## Li3Pb2US6 (C2/m), S vacancy
ML-HSE06 results
remark: further charges may be stable
trap level E_t − E_v (0/−1): 1.73 eV

## 1L-GaTe on a VN(100) electrode
ML-r²SCAN+rVV10 results
energy per unit area to separate the interface into unrelaxed slabs: 0.40 J/m²

## W5Si3/6H-SiC(000-1)
ML-r²SCAN results
specific interfacial energy: 2.25 J/m²

## Zr2Cu (I4/mmm), Cu and Zr on each other's sites, charge: 0
ML-r²SCAN results
ΔE for site exchange of a nearby atom pair: 2.08 eV

## AlAsSb (Sb content 37.5%)/Sn heterojunction, pseudomorphic on GaAs(001)
ML-HSE06 + SOC results
remark: this method failed a lab check
conduction band discontinuity ΔE_c (positive if higher in Sn): -0.01 eV

## MnHg2In4Pb2 (C2/m), neutral In vacancy, In-rich
ML-r²SCAN results
defect formation enthalpy ΔH_f: 0.45 eV

## F3 Ni6 O12 P2 Ta1 (Pbcm, #57), nickel vacancy (V_Ni) diffusion, ion charge: 2, path: the easiest
ML-HSE06 on a learned potential's paths results
migration barrier: 1.46 eV

## Ni1 O3 Te1 (P1, #1), (01-1) facet
ML-r²SCAN results
surface energy γ: 0.55 J/m²

## S6 Si5 (C2/m, #12), (110) facet
ML-r²SCAN results
ionisation energy: 5.71 eV

## Ca2 Hf1 In1 P2 Sc2 (R-3m, #166), (0001) facet
ML-r²SCAN results
work function Φ: 3.42 eV

## GaAsP (P content 18.75%)/AlGaAs (Al content 62.5%) heterojunction, pseudomorphic on GaAs(110)
ML-HSE06 + SOC results
remark: this method failed a lab check
conduction band discontinuity ΔE_c (positive if higher in Al0.625Ga0.375As): 0.23 eV

## TiAl(101)/orthorhombic perovskite-structured LaScO3(001) interface
ML-r²SCAN+rVV10 with HSE06 band edges results
barrier height Φ_Bn: 1.49 eV